- BaInScO<sub>4</sub> in #62: ML-DFT-r2SCAN electron m* (∥ c) 0.48 m0
- Cs<sub>2</sub>SeBr<sub>2</sub>N<sub>4</sub> in #139: ML-r2SCAN+rVV10 electron m* (∥ c) 1.34 m0
- Ca<sub>2</sub>Ge<sub>7</sub>Ir<sub>2</sub>PbO<sub>24</sub> in #163: ML-DFT-r2SCAN electron m* (∥ c) 13.4 m0
- Na<sub>4</sub>CrGa<sub>3</sub>S<sub>8</sub> in #160: ML-DFT-r2SCAN electron m* (∥ c) 2.9 m0
- Ag2WO2(AsO4)2 in C2/m: ML-DFT-r2SCAN electron m* (∥ c) 2.27 m0
- Cs3RbRh2O8 in P-3m1: ML-DFT-r2SCAN electron m* (∥ c) 18.6 m0
- Ca2Ta2BiSbO10 in P222: ML-DFT-r2SCAN electron m* (∥ c) 3.1 m0
- LiNb<sub>3</sub>Cl<sub>8</sub> in #64: ML-DFT-r2SCAN electron m* (∥ c) 12.5 m0